Calculated results with some random noise added

approximate HSE06 gives the (Mg_Hf–Mg_Hf) defect complex in monoclinic HfO2 [P2_1/c] a binding energy (positive if they attract) (Mg_Hf(-2) + Mg_Hf(0) → Mg_Hf–Mg_Hf(-2)) of 0.63 eV.

approximate r²SCAN predicts that migration of the Ga_Al–v_Al pair in Al2O3 [C2/m] (θ-phase, 3- charge state) has a migration barrier (along [0 1 0]) of 2.89 eV.

approximate HSE06 predicts that the (N_O–Na_i) defect complex in α-quartz SiO2 [P3_221] has a binding energy (positive if they attract) (between neutral defects) of 4.89 eV.

approximate HSE06 gives the (Hf_Si–Mg_Si) defect complex in β-Si3N4 [P6_3/m] a binding energy (positive if they attract) (Hf_Si(0) + Mg_Si(-1) → Hf_Si–Mg_Si(-1)) of 0.07 eV.

approximate HSE06 gives the (Sn_Si–H_i) defect complex in diamond cubic Si a binding energy (positive if they attract) (Sn_Si(0) + H_i(+1) → Sn_Si–H_i(+1)) of 0.32 eV.

approximate HSE06 gives Be on Ga's site next to Hf on Ga's site in β-Ga2O3 [C2/m] a binding energy (positive if they attract) (Fermi level at mid-gap) of 0.47 eV.

approximate r²SCAN gives Ge_i diffusion in HfZrO4 [Pc] (ordered ferroelectric, neutral charge state) a migration barrier (along [0 0 1]) of 1.6 eV.

approximate r²SCAN gives H_i diffusion in TaN [P-6m2] (WC-type) a migration barrier (along [0 0 1]) of 2.09 eV.

approximate r²SCAN predicts that Hf migration by the interstitial mechanism in C [Fd-3m] (diamond-cubic, charge +1, unpaired electrons: 1) (remark: In r2SCAN a form with the displaced host atom further from the guest, or the host further rearranged, lies up to 1.2 eV below the lowest compact form) has a migration barrier (in all three dimensions) of 2.33 eV.

approximate HSE06 predicts that the (Si_Ga–Si_Ga) defect complex in InGaZnO4 [P2/m] (compositionally ordered alloy) has a binding energy (positive if they attract) (between neutral defects) of 0.15 eV.

approximate r²SCAN gives Al_i diffusion in GaAs [F-43m] (zinc-blende, 3+ charge state) a migration barrier (in all three dimensions) of 0.7 eV.

approximate HSE06 gives the (Hf_Zr–Sc_Zr) defect complex in baddeleyite (ZrO2) (remark: the host may rearrange around Sc_Zr(+1)) a binding energy (positive if they attract) (Hf_Zr(0) + Sc_Zr(+1) + h⁺ → Hf_Zr–Sc_Zr(+2)) of 0.02 eV.

approximate HSE06 predicts that Cd on Ga's site next to Fe on Ga's site in wurtzite GaN [P63mc] has a transition level above valence band (+1/0) of -0.11 eV.

approximate HSE06 predicts that the (P_Si–C_i) defect complex in 4H-SiC has a binding energy (positive if they attract) (P_Si(+1) + C_i(+1) → P_Si–C_i(+2)) of -0.38 eV.

approximate r²SCAN gives As migration by the interstitial mechanism in ZnO [P63mc] (wurtzite, charge +3) (remark: In r2SCAN a form with the displaced host atom further from the guest, or the host further rearranged, lies up to 0.4 eV below the lowest compact form) a migration barrier (within the (0 0 1) plane) of 0.71 eV.

approximate HSE06 predicts that Ga on Al's site next to a vacancy of Al in wurtzite AlN [P63mc] (remark: Ga_Al–v_Al can rearrange into a lower defect) has a transition level above valence band (-1/-2) of 2.77 eV.